# Output of a DFT surrogate for real and hypothetical materials

h-BN monolayer on a Hf(0001) electrode; ML-r2SCAN+rVV10; unrelaxed interfacial cleavage energy 1.55 J/m²
InxAl1−xP (x = 0.5625)/AlAs1−xPx (x = 0.25) heterojunction on In0.25Ga0.75As(001); ML-HSE06 + spin-orbit coupling (remark: this method failed a lab check); conduction band offset (AlAs0.75P0.25 relative to In0.5625Al0.4375P) -0.21 eV